monoclinic RaBi₆Nb₄O₂₀ (Cc, #9) by ML-r²SCAN (remark: without LO-TO splitting) → highest zone-center phonon frequency 876 cm-1
orthorhombic KHoGeO₄ (Pnma, #62) by ML-r²SCAN (remark: without LO-TO splitting) → highest zone-center phonon frequency 851 cm-1
trigonal Rh(TePt₄)₂ (P3c1, #158) by ML-r2SCAN+rVV10 (remark: without LO-TO splitting) → highest zone-center phonon frequency 217 cm-1
TiGaGeO5 (P4mm) by ML-r²SCAN (remark: without LO-TO splitting) → highest zone-center phonon frequency 812 cm-1
Sr2Ca4SbAs2P (P21/c) by ML-r2SCAN+rVV10 (remark: without LO-TO splitting) → highest zone-center phonon frequency 294 cm-1
MgSnAsP (I212121) by ML-r2SCAN+rVV10 (remark: without LO-TO splitting) → highest zone-center phonon frequency 344 cm-1
rhombohedral GdBe₃As₃ (R3̄, #148) by ML-r2SCAN+rVV10 (remark: without LO-TO splitting) → highest zone-center phonon frequency 508 cm-1
BaCeCuS3 (Cmcm) by ML-r2SCAN+rVV10 (remark: without LO-TO splitting) → highest zone-center phonon frequency 295 cm-1
triclinic La₄Sb₆MnS₁₀ (P1̄, #2) by ML-r²SCAN (remark: without LO-TO splitting) → highest zone-center phonon frequency 308 cm-1
orthorhombic Ra₂PO₂N₂H (Pnma, #62) by ML-r²SCAN (remark: without LO-TO splitting) → highest zone-center phonon frequency 2895 cm-1
orthorhombic Si₆SnGe₂Se₁₈ (Pmc2₁, #26) by ML-r²SCAN (remark: without LO-TO splitting) → highest zone-center phonon frequency 502 cm-1
rhombohedral K₃HfSc₃CuRhS₁₀ (R3̄m, #166) by ML-r²SCAN (remark: without LO-TO splitting) → highest zone-center phonon frequency 367 cm-1
orthorhombic LiBiSCl₂ (Cmcm, #63) by ML-r²SCAN (remark: without LO-TO splitting) → highest zone-center phonon frequency 371 cm-1
orthorhombic Eu₂MgGeO₆ (Pmc2₁, #26) by ML-HSE (remark: without LO-TO splitting) → highest zone-center phonon frequency 747 cm-1
cubic ZnFeCoGa (F4̄3m, #216) by ML-r²SCAN (remark: without LO-TO splitting) → highest zone-center phonon frequency 250 cm-1
Y2Na3BiS6 (C2/m) by ML-r²SCAN (remark: without LO-TO splitting) → highest zone-center phonon frequency 287 cm-1